Surrogate-model predictions

orthorhombic ZrGe2(001) deposited on scheelite-type HfGeO4(103) by ML-estimated r2SCAN+rVV10 (remark: this method failed a lab check: work of separation) → interface separation energy 1.68 J/m2
tetragonal AgLaOS(001) deposited on orthorhombic FeP2(101) by ML-estimated r2SCAN+rVV10 → interface separation energy 1.6 J/m2
B2 TbMg(110) deposited on tetragonal WSi2(101) by ML-estimated r2SCAN+rVV10 → interface separation energy 3.08 J/m2
P63mc MoN(11-20) on R-3m Bi2Te2Se(0001) by ML-estimated r2SCAN+rVV10 (remark: this method failed a lab check: work of separation) → interface separation energy 1.22 J/m2
hexagonal Sm(0001) deposited on cubic ZrMo2(111) by ML-estimated r2SCAN+rVV10 → interface separation energy 3.67 J/m2
Pm-3m TiTc(100) on P42/mnm RuO2(110) by ML-estimated r2SCAN+rVV10 → interface separation energy 6.08 J/m2
tetragonal Zr2Ni(110) deposited on rhombohedral ZnTiO3(0001) by ML-estimated r2SCAN+rVV10 (remark: this method failed a lab check: work of separation) → interface separation energy 3.9 J/m2
orthorhombic ScSi(111) deposited on tetragonal CuAlSe2(101) by ML-estimated r2SCAN+rVV10 (remark: this method failed a lab check: work of separation) → interface separation energy 1.11 J/m2
cubic CaS(100) deposited on cubic ZnS(100) by ML-estimated r2SCAN+rVV10 → interface separation energy 0.6 J/m2
rhombohedral BaTiO3(11-20) deposited on cubic BaO(100) by ML-estimated r2SCAN+rVV10 → interface separation energy 0.55 J/m2
tetragonal Zr3GeO8(101) deposited on rhombohedral BaTiF6(11-20) by ML-estimated r2SCAN+rVV10 → interface separation energy 1.18 J/m2
Pbcn MgNb2O6(100) on Pnna SnWO4(010) by ML-estimated r2SCAN+rVV10 → interface separation energy 1.58 J/m2
La2SiO5(−101) (X1 oxyorthosilicate type)–Ti(0001) interface by ML-estimated r2SCAN+rVV10 (remark: this method failed a lab check: a work of adhesion's change between two substrates) → work of interfacial separation per unit area 1.74 J/m2
hexagonal FeSn(10-10) deposited on tetragonal PdHg(110) by ML-estimated r2SCAN+rVV10 → interface separation energy 2.06 J/m2
tetragonal VNi3(001) deposited on orthorhombic GeS(001) by ML-estimated r2SCAN+rVV10 (remark: this method failed a lab check: work of separation) → interface separation energy 2.27 J/m2
fcc Cu(111) deposited on trigonal PtSe2(0001) by ML-estimated r2SCAN+rVV10 → interface separation energy 1.28 J/m2
hexagonal ScB2(0001) deposited on cubic HfRu(100) by ML-estimated r2SCAN+rVV10 → interface separation energy 6.21 J/m2
rhombohedral CaCN2(01-12) deposited on cubic LiBr(100) by ML-estimated r2SCAN+rVV10 → interface separation energy 0.41 J/m2
NbN(110) (rock salt type)–Ba(110) interface by ML-estimated r2SCAN+rVV10 (remark: this method has passed no lab check, and failed one on pairs that react) → work of interfacial separation per unit area 2.37 J/m2
Fm-3m CoSi2(110) on Cmcm TaB(010) by ML-estimated r2SCAN+rVV10 → interface separation energy 4.67 J/m2
Pm-3m PrHg(110) on P21/c Ca3WO6(010) by ML-estimated r2SCAN+rVV10 (remark: this method failed a lab check: work of separation) → interface separation energy 1.63 J/m2
tetragonal NbAs(103) deposited on monoclinic Nb2O5(001) by ML-estimated r2SCAN+rVV10 (remark: this method failed a lab check: work of separation) → interface separation energy 0.6 J/m2
TiO2(112) (I41/amd) deposited on rock-salt NiO(100) by ML-estimated r2SCAN+rVV10 → interface separation energy 0.88 J/m2
P42/mnm V8N(100) on Pm-3m Pd3Sn(100) by ML-estimated r2SCAN+rVV10 → interface separation energy 4.92 J/m2